Estimates, from a fitted model

Columns: ML-estimated ionisation energy [electron-volts]; ML-estimated enthalpy of formation [eV/at.]
CaLa2Sb2N6 4.38, -0.73
GeH6CNCl3 7.31, -0.51
ZrS0.56O1.44 7.21, -3.3
Li13GdSb4Br3N11 4.98, -0.68
ZrS1.61Se0.39 6.78, -1.7
KMn0.08Cd0.92Au3C6N6 7.12, 0.23
Yb1.8B0.2O3 5.62, -3.6
Mg0.41Sn1.59N2 4.96, -0.19